Learned estimates of DFT results for known or invented materials (not first-principles results)

Task: estimate the ML-HSE06 result for the (001) surface of Cs4Cu6Mo5O20 in P-1 (from the bulk band edges).
Answer: valence band maximum below the vacuum level 5.0 eV